formula & symmetry & functional & largest longitudinal e [C/m²] \\
\hline
sodium tetrabromoaluminate (NaAlBr4) & P212121 & ML-r²SCAN+rVV10 and r²SCAN & 0.09 \\
Nb2GePd2PbS12 & Cc & ML-r2SCAN & 0.76 \\
Sr3W2O7 & Cc & ML-r²SCAN+U and HSE06 & 0.56 \\
ZnHgB4S8 & Cc & ML-r2SCAN & 0.30 \\